Neural-network predictions (not first-principles results):

Calculations on SrMgInGa2 in Imm2 with ML-DFT (r2SCAN) yield a C33 of 103 GPa.

With ML-DFT (r2SCAN), we obtain for SrCa2Rh in Cmcm a width of the hyperbolic region of 0.000 eV.

With ML-DFT (r2SCAN), we obtain for ZrPtGe in P-62c a net magnetic moment μ of 0.000 μB/atom.

With ML-DFT (r2SCAN), we obtain for Zr2Sc8GaNi4 in P21/m a minimum plasma frequency of 1.36 eV.

With ML-r²SCAN and r²SCAN+rVV10, we obtain for BaAg2Te2 in P-3m1 an electronic polarizability of 25.6 Å³ per formula unit.

Calculations on Si11H15Rh3O6 in P3m1 with ML-r²SCAN with spin–orbit coupling yield a valence-band spin-splitting coefficient α of 0.0996 eV Å.

With ML-DFT (r2SCAN), we obtain for Ba(SCO)Cl in P21/m an energy separation to the next conduction band of 0.04 eV.

Calculations on a neutral vacancy on the O sublattice (V_{O}) in Na2MnHfO4 in Pmn21 with ML-r²SCAN+U yield a total magnetic moment change ΔM upon vacancy formation of 0.000 Bohr magnetons.

Calculations on Re2Si in P63/mmc with ML-DFT (r2SCAN) yield a best-axis ρλ of 7.7 ×10⁻¹⁶ Ω m².

With ML-r²SCAN+rVV10 shifted to the HSE06 gap, we obtain for TlBaSeBr in R-3m a theoretical maximum power conversion efficiency of a 0.5 μm thick solar cell from direct absorption of 5.7 %.

With ML-r²SCAN+rVV10, we obtain for Tl(0001) bonded to ReB2(11−20) (remark: this method failed a lab check) a work of adhesion Wad (at most 2γ_metal) of 0.94 J/m^2.

Calculations on Y5Ti8As2N12 in P3m1 with ML-r²SCAN+rVV10 yield a ⟨ωph⟩ of 337 cm⁻¹.

With ML-r²SCAN+rVV10, we obtain for Y6CoF10 in P-1 a Young's modulus E of 74 GPa.

Calculations on a-Al0.68Ti0.32O1.207N0.302 with ML-r²SCAN+rVV10 (remark: a learned potential made the glass) yield a mean bond distance of 1.880 Å.

With ML-DFT (r2SCAN), we obtain for Ni8Co2Zn in Imm2 an interband imaginary permittivity ε″ at 5 eV of 5.06.

Calculations on Sc3Pd2Ga in P4/mmm with ML-DFT (r2SCAN) yield an interband imaginary permittivity ε″ at 0.5 eV of 50.

With ML-DFT (r2SCAN), we obtain for Ba3NiSb3Te2 in Pm an interband imaginary permittivity ε″ at 1.25 eV of 10.5.

With ML-r²SCAN+rVV10, we obtain for BeAlSbTe in R3m a widest gap in the phonon density of states of 148 cm⁻¹.

With ML-DFT (r2SCAN), we obtain for Ag3SbP7 in P-421c a mean energy of the longitudinal polar phonons of 15.1 meV.

Calculations on Fr4Cu9Pd3O8 in C2 with ML-DFT (r2SCAN) yield a predicted slope of the minimum direct gap vs. ln(V/V0) of -0.66 eV.

Calculations on ZrBe12 in I4/mmm with ML-DFT (r2SCAN) yield a density of states at the Fermi level of 0.172 per eV per atom.

Calculations on LiPd5Cu4 in P4/mmm with ML-DFT (r2SCAN) yield a best-axis ρλ of 10.6 ×10⁻¹⁶ Ω m².

Calculations on K9Er3V6Bi4O30 in Pnna with ML-DFT (r2SCAN) yield a largest ωLO among the polar modes of 966 cm⁻¹.

With ML-DFT (r2SCAN), we obtain for Tc7Ir in P-6m2 an E_coh of 6.51 eV per atom.

Calculations on C28H34Cl4Cu2N4O2 in P1 with ML-r²SCAN+rVV10 yield a volume per atom of 9.68 Å3/atom.

With ML-DFT (r2SCAN), we obtain for SrPbCuO3 in C2/m a vibrational Helmholtz energy A_vib at 50 K of 45.9 meV per atom.

With ML-DFT (r2SCAN), we obtain for LaNiPtSnP in P4/nmm a bulk modulus under hydrostatic loading of 127 GPa.

Calculations on a neutral vacancy on the Ru sublattice (V_{Ru}) in Ta3Ru8Sn5 in Cmmm with ML-DFT (r2SCAN) yield a total magnetic moment change ΔM upon vacancy formation of -0.008 Bohr magnetons.

With ML-r²SCAN+rVV10 with HSE06 band edges, we obtain for a substitutional Yb impurity at the Ag site (Yb_{Ag}) in BaAgTeF in P4/nmm (growth conditions most conducive to defect formation) (remark: further charges may be stable) an energy of formation for net charge +2 with the electron chemical potential at the VBM of 0.52 eV.

Calculations on Cu2La2O5 in P1 with ML-DFT (r2SCAN) yield a VB1–VB2 splitting of 0.100 eV.

Calculations on Ca4In24Cu15Ni2 in P6/mmm with ML-DFT (r2SCAN) yield an imaginary permittivity ε″ at 633 nm of 22.9.

With ML-DFT (r2SCAN), we obtain for Na2LiTaO4 in P2/c an E_coh of 5.46 eV per atom.